ML-r2SCAN predicts that FeZnCa2Na4H12 [Amm2, orthorhombic] (temp. 300 K) has an off-diagonal contribution to lattice thermal conductivity in percent of 12.
ML-r2SCAN gives Fe2GaB [Cmcm] an energy of the lowest non-ferromagnetic order relative to the ferromagnetic state of -10 meV per magnetic atom.
ML-r²SCAN+U gives MoVNbYO8 [Cm, monoclinic] an energy offset ΔE to the next same-spin valence band of 0.18 eV.
ML-r2SCAN predicts that Gd12YAl12Ga7Co4 [P-62m] has a maximum sphere-projected spin moment of 7.2 μB.